Machine-learning estimates for possibly hypothetical materials (not calculations).

With an ML model of a learned potential, we obtain for amorphous Se68La32 oxynitride with 16% N a density of 4.6 g/cm3.